Estimates from a network trained on simulations for known or invented materials (not first-principles results).

We ran ML-r2SCAN on rhombohedral Ga1 Hf3 Ru4 in R-3m and found that its logarithmic volume derivative of the magnetic moment is 6.19.